These calculated values have been blurred a little, so none is exact.

Within approximate r²SCAN, the migration barrier within the (0 0 1) plane for Re migration by the vacancy mechanism in TaN (P-6m2, WC-type, on Ta's site, paired with a vacancy of Ta) comes to about 3.7 eV.
The approximate HSE06 result for the association energy (> 0 is attractive) for neutral defects of a hydrogen interstitial defect neighboring a hydrogen interstitial defect in c-boron nitride is 3.5 eV.
Approximate HSE06 puts the valence band offset (Ge relative to Si) for the Ge/Si(110) interface at about 0.8 eV.
[approximate r²SCAN] The interfacial segregation energy relative to bulk GaN for B incorporated on Al or Ga sites at the Al0.25Ga0.75N/GaN(0001) heterojunction interface (0.71·10¹⁴ at./cm²) is 0.00 eV.
The short answer is that the approximate HSE06 association energy (> 0 is attractive) for neutral defects for a chlorine-on-sulfur substitution neighboring a tantalum-on-molybdenum substitution in molybdenite (molybdenum disulfide) (P63/mmc) is 1.7 eV.
With approximate r²SCAN, the migration barrier within the (0 1 0) plane for Zr migration by the vacancy mechanism in HfO2 (Pca21, polar orthorhombic, on Hf's site, paired with a vacancy of Hf, charge -4) (remark: The r2SCAN search in 96 sites also met a path whose top is at only about 2.3 eV) is 2.93 eV.
According to approximate HSE06, the metastable trap depth E_c − E_t (2+/+) for an oxygen interstitial defect neighboring an oxygen interstitial defect in 4H-silicon carbide (P63mc) (remark: O_i–O_i(+2) can rearrange into a lower defect) equals about 2.1 eV.
What does approximate HSE06 give for the metastable trap depth E_c − E_t (3-/4-) of a phosphorus-on-silicon substitution neighboring a phosphorus-on-silicon substitution in zircon-type ZrSiO4 (remark: some electrons of P_Si–P_Si(-4) may be the host's own; P_Si–P_Si(-4) may not be converged)? -0.32 eV.
In the case of Ag alloyed with Rh (T = 900 K), the minimum segregation energy from approximate r²SCAN is 0.13 eV.
The value we adopt for the approximate HSE06 with spin–orbit coupling valence band offset (Hg0.3125Zn0.5625Mg0.125S relative to Hg0.0625Zn0.9375S0.5625Te0.4375) of the Hg0.3125Zn0.5625Mg0.125S/Hg0.0625Zn0.9375S0.5625Te0.4375 heterojunction, (001) orientation, at the in-plane lattice constant of ZnSe is about -0.73 eV.
When a barium-on-hafnium substitution neighboring a scandium-on-hafnium substitution in baddeleyite-type hafnium oxide is treated with approximate HSE06, the metastable trap level E_t − E_v (2-/3-) is 1.78 eV.
Turning to the aluminum dopant replacing silicon at site 1 of atomic plane 3 (coordinated by 4 Si) at the interface between silicon and amorphous Ti0.50Si0.50, sample 11, the approximate HSE06 with spin–orbit coupling electron Schottky barrier shift Δφ_Bn amounts to about 0.26 eV.
Applied to Li on Zn's site next to interstitial F in InGaZnO4 (P2/m, an ordered alloy) (remark: Li_Zn–F_i(0) can rearrange into a lower defect; Li_Zn–F_i can rearrange into a lower defect), approximate HSE06 gives the trap depth E_c − E_t (0/-) as about 1.97 eV.
This section concerns S on N's site next to S on N's site in BN (F-43m), whose association energy (> 0 is attractive) for neutral defects in approximate HSE06 is 0.6 eV.
Applied to S migration by the vacancy mechanism in HfO2 (P21/c, monoclinic, on O's site, paired with a vacancy of O, charge +2), approximate r²SCAN gives the activation barrier for 3D migration (upper bound) as about 2.58 eV.
